{"formula": "Cd2AsI(010) surface", "sg": "Pmn21, orthorhombic", "xc": "ML-r2SCAN+rVV10", "VBM depth below vacuum [eV]": 5.5}
{"formula": "Tb4Zr16Al2O39(111) surface", "sg": "Pmma, orthorhombic", "xc": "ML-r2SCAN meta-GGA", "remark": "4f levels left out", "VBM depth below vacuum [eV]": 3.7}
{"formula": "K2S", "sg": "Fm-3m", "case": "(111) surface", "xc": "ML-r2SCAN meta-GGA", "VBM depth below vacuum [eV]": 3.3}
{"formula": "Ba3In2NpO9(01-12) surface", "sg": "P-3m1, trigonal", "xc": "ML-r2SCAN meta-GGA", "VBM depth below vacuum [eV]": 4.9}